A (121)-oriented surface of Y5BiSb4 (I4/m) was studied in ML-DFT-r2SCAN, where its electron work function equals 3.96 eV. Within ML-HSE06+SOC, In0.5Ga0.5P/MgS0.75Te0.25 on GaAs(001) (remark: this method failed a lab check) is found to have a valence band offset Ev(In0.5Ga0.5P) − Ev(MgS0.75Te0.25) of 0.60 eV. Within ML-DFT-r2SCAN, the (20-1) surface of Na5AgF6 (C2/m) is found to have an E_surf of 0.44 J/m². Li2LaScTe4 (P2/m) was studied in ML-DFT-r2SCAN, where its clamped-ion permittivity ε∞ computed with the r2SCAN functional equals 8.2. Within ML-HSE06+SOC, the Al0.8125Ga0.1875P/AlP heterojunction (substrate: GaP(110)) (remark: this method failed a lab check) is found to have a valence band offset Ev(Al0.8125Ga0.1875P) − Ev(AlP) of 0.11 eV. Within ML-DFT-r2SCAN, a (11-20)-oriented surface of SrMgAl4 (P6/mmm) is found to have an electron work function of 3.78 eV. a-ZnYON (25.6 at.% Zn, 20.1 at.% Y, 51.6 at.% O and 2.7 at.% N) was studied in ML-r2SCAN+rVV10 (remark: a learned potential made the glass), where its ΔE_form equals -2.58 eV per atom. Within ML-DFT-HSE06, Y(O2)4 (P-6) is found to have a predicted energy band gap of 0.56 eV.